Values estimated by a neural network for real and hypothetical materials:

K6Ba2Re9HgSe20 in C2/c; ML-HSE06 hybrid DFT; estimated energy gap 1.74 eV